Machine-learning estimates for known or invented materials:

compound  functional  remark  density ρ [g/cm^3]
Zr29Se71 glass (at.%)  ML-r2SCAN+rVV10  a learned potential made the glass  5.02
As4Sb9Se87 glass (at.%)  ML-r2SCAN+rVV10  a learned potential made the glass  4.46
ZnO–SnO2–SiO2–La2O3 glass (57.1 mol% ZnO, 25.4 mol% SnO2, 11.6 mol% SiO2, 5.8 mol% La2O3)  ML-r2SCAN+rVV10  a learned potential made the glass  5.68
WO3–ZnO–GeO2–SiO2 glass (33 mol% WO3, 30 mol% ZnO, 19 mol% GeO2, 18 mol% SiO2)  ML-r2SCAN+rVV10  a learned potential made the glass  4.88